Task: estimate the ML-HSE06 + spin-orbit coupling result for In0.5625Al0.4375P/GaAs0.75Sb0.25 on AlAs0.1875P0.8125(110) (remark: this method failed a lab check).
Answer: valence-band edge of In₀.₅₆₂₅Al₀.₄₃₇₅P above that of GaAs₀.₇₅Sb₀.₂₅ -1.12 eV

Task: estimate the ML-r2SCAN+U result for NpZnSrO₅ (P-1, #2).
Answer: conduction-band effective mass 4.2 mₑ

Task: estimate the ML-r2SCAN+rVV10 result for NpTlH₂Cl₈ (P-1, #2).
Answer: predicted band gap 1.03 eV

Task: estimate the ML-r²SCAN result for YMgSi₂ (Amm2, #38).
Answer: predicted band gap 0.00 eV

Q: What does ML-HSE give for IrGaScFeO₆ (P3m1, #156)?
A: The high-frequency dielectric constant is 5.50.

Task: estimate the ML-HSE result for SbAsSe3 (Pnma).
Answer: predicted band gap 1.01 eV

Q: What does ML-r2SCAN+U, with HSE06's ε∞ give for SnCa₃Si₂O₈ (Pmc2₁, #26)?
A: The static dielectric constant ε_0 is 11.2.

Q: What does ML-r2SCAN+rVV10 with HSE06 band edges give for a barium monovacancy (V_Ba) in Ba₃S₄F₂ (C2/c, #15) (remark: further charges may be stable)?
A: The (−/0) thermodynamic transition level above the valence band edge is 0.61 eV.